# Surrogate-model predictions

## La2PtAl (R3m)
ML-r²SCAN results
elastic constant (C13): 31 GPa

## AlInGa6 (P4/mmm, no. 123)
ML-r²SCAN results
interband ε2 (5 eV): 0.99

## hexagonal Ti2AlC(0001)/SiC(110) (F-43m) stack
ML-r2SCAN+rVV10 results
shortest distance across: 2.15 Å

## cubic LaN(100)/orthorhombic LaFeO3(110) stack
ML-r2SCAN+rVV10 results
interface dipole: -0.94 eV